Estimated by a model fitted to DFT

surrogate HSE06 run on rutile tin dioxide (P42/mnm), germanium–antimony defect pair (Ge_{Sn}–Sb_{Sn}) finished: binding energy (positive if they attract) (Ge_Sn(+1) + Sb_Sn(+1) → Ge_Sn–Sb_Sn(+2)) = -0.29 eV
ML-predicted HSE06 run on alpha-quartz SiO2 (P3221), Na on Si's site next to Sn on Si's site finished: binding energy (positive if they attract) (Fermi level at the conduction band's bottom) = -1.32 eV
estimated HSE06 run on 4H-silicon carbide, sulfur–oxygen defect pair (S_{Si}–O_{i}) finished: binding energy (positive if they attract) (Fermi level at mid-gap) = 1.32 eV
surrogate HSE06 run on zinc-blende cadmium telluride (F-43m), arsenic–fluorine defect pair (As_{Te}–F_{Te}) (remark: shallow levels aren't counted) finished: transition level above valence band (+2/0) = 0.07 eV
ML-predicted HSE06 run on bixbyite In2O3 (Ia-3), Cl on O's site next to Mo on In's site finished: binding energy (positive if they attract) (Fermi level at the conduction band's bottom) = -0.46 eV
surrogate HSE06 run on MgO (magnesium oxide) (Fm-3m), lithium–phosphorus defect pair (Li_{Mg}–P_{Mg}) finished: binding energy (positive if they attract) (Li_Mg(-1) + P_Mg(+1) → Li_Mg–P_Mg(0)) = 0.71 eV
estimated r2SCAN run on Cu2O (copper(I) oxide) (Pn-3m), Zr_{i} diffusion, cuprite, q=+2 finished: migration barrier = 0.98 eV
estimated HSE06 run on cubic gallium arsenide, germanium–silicon defect pair (Ge_{Ga}–Si_{Ga}) finished: binding energy (positive if they attract) (Ge_Ga(+1) + Si_Ga(+1) → Ge_Ga–Si_Ga(+2)) = -0.29 eV
estimated HSE06 run on monoclinic HfO2 (P21/c), vacancy of O next to interstitial Cu finished: binding energy (positive if they attract) (v_O(-1) + Cu_i(-1) → v_O–Cu_i(-2)) = 1.42 eV
ML-predicted r2SCAN run on CaF2 (calcium fluoride) (Fm-3m), K_{i} diffusion, fluorite-type, q=+1 finished: migration barrier = 2.04 eV
ML-predicted HSE06 run on monoclinic gallium(III) oxide, potassium–fluorine defect pair (K_{Ga}–F_{i}) (remark: shallow levels aren't counted) finished: transition level above valence band (0/-1) = 1.19 eV
estimated HSE06 run on beta-silicon nitride, sulfur–hydrogen defect pair (S_{N}–H_{i}) finished: binding energy (positive if they attract) (S_N(+1) + H_i(+1) → S_N–H_i(+2)) = -0.6 eV
surrogate r2SCAN run on LiTaO3 (lithium tantalate) (R3c), Ga_{i} diffusion, rhombohedral, q=+3 finished: migration barrier = 1.93 eV
ML-estimated HSE06 run on sinoite (disilicon dinitride oxide), arsenic–iron defect pair (As_{N}–Fe_{Si}) finished: binding energy (positive if they attract) (As_N(+1) + Fe_Si(0) → As_N–Fe_Si(+1)) = 1.98 eV
ML-estimated HSE06 run on InGaZnO4 (P2/m), Be on Ga's site next to interstitial Fe, an ordered alloy (remark: shallow levels aren't counted) finished: transition level above valence band (+2/+1) = 1.36 eV
estimated HSE06 run on h-boron nitride, beryllium–fluorine defect pair (Be_{B}–F_{i}) finished: binding energy (positive if they attract) (Be_B(-1) + F_i(-1) → Be_B–F_i(-2)) = -0.56 eV
ML-HSE06 run on HfSiO4 (hafnium silicate) (I41/amd), nitrogen–tellurium defect pair (N_{O}–Te_{O}) finished: binding energy (positive if they attract) (between neutral defects) = 0.74 eV
estimated r2SCAN run on ZrO2 (zirconium dioxide) (P21/c), vacancy-mediated zinc diffusion on the zirconium sublattice, monoclinic, q=-6 finished: migration barrier = 2.26 eV
ML-estimated HSE06 run on alpha-aluminum oxide, arsenic–iron defect pair (As_{Al}–Fe_{Al}) finished: binding energy (positive if they attract) (Fermi level at the valence band's top) = -1.32 eV
estimated HSE06 run on 2H-tungsten diselenide (P63/mmc), nickel–vacancy defect pair (Ni_{W}–v_{Se}) (remark: shallow levels aren't counted) finished: transition level above valence band (-1/-2) = 1.23 eV
ML-predicted HSE06 run on GaN (gallium nitride) (P63mc), Ta_{i} diffusion, wurtzite, q=0 finished: migration barrier = 1.6 eV
ML-predicted HSE06 run on wurtzite aluminum nitride (P63mc), nitrogen–nickel defect pair (N_{i}–Ni_{i}) finished: binding energy (positive if they attract) (N_i(-3) + Ni_i(0) → N_i–Ni_i(-3)) = 1.09 eV
ML-HSE06 run on rutile germania (P42/mnm), nickel–cobalt defect pair (Ni_{Ge}–Co_{i}) (remark: shallow levels aren't counted) finished: transition level above valence band (+2/+1) = 0.39 eV
estimated r2SCAN run on La2O3 (P-3m1), Br migration by the interstitial mechanism, hexagonal, charge +1 finished: migration barrier = 0.96 eV
ML-estimated HSE06 run on zinc-blende gallium antimonide, scandium–silicon defect pair (Sc_{Ga}–Si_{Sb}) finished: binding energy (positive if they attract) (Fermi level at the valence band's top) = 0.08 eV
ML-r2SCAN run on BAs (boron arsenide) (F-43m), Mn_{i} diffusion, zinc-blende, q=0 finished: migration barrier = 1.73 eV
estimated HSE06 run on HfZrO4 (HZO) (Pc), silver–gallium defect pair (Ag_{Zr}–Ga_{Hf}), ordered alloy structure (remark: shallow levels aren't counted) finished: transition level below conduction band (0/-1) = 4.58 eV
estimated HSE06 run on c-silicon, beryllium–scandium defect pair (Be_{Si}–Sc_{Si}) (remark: shallow levels aren't counted) finished: transition level above valence band (0/-1) = 0.28 eV
estimated HSE06 run on 2H-MoS2 (P63/mmc), Mg on Mo's site next to Nb on Mo's site finished: binding energy (positive if they attract) (Mg_Mo(0) + Nb_Mo(-1) + h⁺ → Mg_Mo–Nb_Mo(0)) = 0.33 eV
surrogate HSE06 run on zinc-blende ZnSe (F-43m), Ga on Zn's site next to interstitial C finished: binding energy (positive if they attract) (between neutral defects) = 1.48 eV
ML-HSE06 run on diamond-cubic Ge (Fd-3m), In on Ge's site next to Nb on Ge's site finished: binding energy (positive if they attract) (In_Ge(-1) + Nb_Ge(+1) → In_Ge–Nb_Ge(0)) = 0.59 eV
ML-HSE06 run on C (Fd-3m), Mg on C's site next to interstitial Mn finished: binding energy (positive if they attract) (Mg_C(0) + Mn_i(+1) → Mg_C–Mn_i(+1)) = 4.95 eV